Machine-learning estimates, not calculations

h-BN in P63/mmc, Zr_B-V_B complex by surrogate HSE06 (remark: shallow levels aren't counted) => thermodynamic charge transition level (-1/-2) from the valence band 4.13 eV
zinc-blende ZnS in F-43m, V_Zn defect in the first coordination shell of substitutional Mn on the Zn site by surrogate HSE06 (remark: shallow levels aren't counted) => 0/-1 ionization level above the VBM 0.66 eV
α-Al2O3, complex of beryllium at an aluminum site and an iron atom at an interstitial site by surrogate HSE06 (remark: shallow levels aren't counted) => location of ε(+1/0) above the valence band edge 3.87 eV
α-quartz SiO2, B_Si substitution paired with cadmium in place of one silicon atom by ML-HSE06 (remark: shallow levels aren't counted) => -2/-3 ionization level above the VBM 4.69 eV
periclase (MgO), K on Mg's site next to interstitial F by ML-HSE06 (remark: shallow levels aren't counted) => ε(-1/-2) referenced to the valence band edge 1.86 eV
bixbyite In2O3 in Ia-3, Mg_In substitutional defect paired with a single I atom replacing O at nearest-neighbour distance by ML-predicted HSE06 (remark: shallow levels aren't counted) => energy of the +2/0 transition above the valence band top 1.11 eV
4H-SiC, interstitial N next to the Cu_i defect by ML-estimated HSE06 (remark: shallow levels aren't counted) => transition level above valence band (+2/+1) 0.35 eV
bulk 2H-MoS2, complex of Sr occupying one Mo site and Ca occupying one Mo site at nearest-neighbour separation by estimated HSE06 (remark: shallow levels aren't counted) => transition level above valence band (-1/-2) 0.81 eV
cubic Y2O3 in Ia-3, Si on Y's site next to Zn on Y's site by ML-HSE06 (remark: shallow levels aren't counted) => -2/-4 level relative to the VBM 5.46 eV
zinc-blende GaAs in F-43m, Cu at an interstitial site and K substituting for Ga on neighbouring sites by estimated HSE06 (remark: shallow levels aren't counted) => thermodynamic charge transition level (+1/0) from the valence band 0.22 eV
monoclinic ZrO2, H atom at an interstitial site beside substitutional S on the O sublattice by estimated HSE06 (remark: shallow levels aren't counted) => thermodynamic +3/+1 level above the valence band 1.79 eV
silicon, nearest-neighbor pair of a Cu interstitial and a Cl atom at an interstitial site by ML-predicted HSE06 (remark: shallow levels aren't counted) => +1/0 level, VBM-referenced 0.7 eV